glassy Si0.92Ta0.08O1.69N0.23; ML-HSE06 (remark: a learned potential made the glass); estimated band gap (tail states included) 4.14 eV
amorphous Ti43As38Ta19 oxide; ML-HSE06 (remark: a learned potential made the glass); estimated band gap (tail states included) 4.22 eV
glassy Si0.89Mg0.06Ta0.05O1.04N0.61; ML-HSE06 (remark: a learned potential made the glass); estimated band gap (tail states included) 3.78 eV
amorphous Sb47La39Ta14 oxide; ML-HSE06 (remark: a learned potential made the glass); estimated band gap (tail states included) 4.33 eV
glassy Al0.51Si0.33Sr0.16O1.32N0.18; ML-HSE06 (remark: a learned potential made the glass); estimated band gap (tail states included) 4.52 eV
glassy Y31Ga20Ge8Te41 (at.%); ML-r2SCAN+D3 (remark: a learned potential made the glass); estimated electronic band gap ignoring tail states 1.92 eV
amorphous Se53Sr47 oxynitride with 10% N; ML-r²SCAN (remark: a learned potential made the glass); estimated band gap (tail states included) 2.94 eV
glassy Ge37As5Sb14Se44 (at.%); ML-HSE06 (remark: a learned potential made the glass); estimated electronic band gap ignoring tail states 1.62 eV
glassy (SiO2)0.621(La2O3)0.221(Ta2O5)0.159; ML-HSE06 (remark: a learned potential made the glass); estimated band gap (tail states included) 5.38 eV
glassy As33Se67 (at.%); ML-HSE06 (remark: a learned potential made the glass); estimated electronic band gap ignoring tail states 2.18 eV
glassy (Ta2O5)0.462(SiO2)0.291(Al2O3)0.137(Sc2O3)0.111; ML-HSE06 (remark: a learned potential made the glass); estimated band gap (tail states included) 4.88 eV
amorphous Al48Si29Sc13La10 oxynitride with 11% N; ML-r²SCAN (remark: a learned potential made the glass); estimated band gap (tail states included) 3.57 eV
glassy Si0.76Sr0.24O1.24N0.35; ML-HSE06 (remark: a learned potential made the glass); estimated band gap (tail states included) 4.45 eV
amorphous Ga44Sb24Te13S19; ML-r2SCAN+D3 (remark: a learned potential made the glass); estimated electronic band gap ignoring tail states 1.40 eV
glassy Ga6Ge33Si17Se44 (at.%); ML-HSE06 (remark: a learned potential made the glass); estimated electronic band gap ignoring tail states 1.86 eV
amorphous Si81Al12La7 oxide; ML-HSE06 (remark: a learned potential made the glass); estimated band gap (tail states included) 5.88 eV
glassy Al16Ge6As27Sb22Te29 (at.%); ML-r2SCAN+D3 (remark: a learned potential made the glass); estimated electronic band gap ignoring tail states 1.25 eV
glassy Sb13Se87 (at.%); ML-r2SCAN+D3 (remark: a learned potential made the glass); estimated electronic band gap ignoring tail states 1.27 eV
amorphous Si50Al46Ti4 oxide; ML-HSE06 (remark: a learned potential made the glass); estimated band gap (tail states included) 4.74 eV
glassy (SiO2)0.75(Sc2O3)0.25; ML-HSE06 (remark: a learned potential made the glass); estimated band gap (tail states included) 5.60 eV
glassy As62Te24Se14 (at.%); ML-HSE06 (remark: a learned potential made the glass); estimated electronic band gap ignoring tail states 1.56 eV
glassy (SiO2)0.61(SrO)0.39; ML-r²SCAN (remark: a learned potential made the glass); estimated band gap (tail states included) 4.30 eV
glassy (SiO2)0.57(SrO)0.31(MgO)0.12; ML-HSE06 (remark: a learned potential made the glass); estimated band gap (tail states included) 5.41 eV
amorphous As39Ge18Se30Te13; ML-HSE06 (remark: a learned potential made the glass); estimated electronic band gap ignoring tail states 1.74 eV